# Values estimated by a neural network for known or invented materials

compound	space group	method	bulk modulus K [GPa]
YAg(SO4)2	R-3	ML-r2SCAN meta-GGA	48.1
Ge1 In1 Pb1 Y1	Cmcm, No. 63	ML-r2SCAN meta-GGA	60
O11 P2 Sr3 Zn1 Zr3	C2, No. 5	ML-r2SCAN meta-GGA	105
Na4CaCdAs2S8	C222	ML-r2SCAN meta-GGA	30.5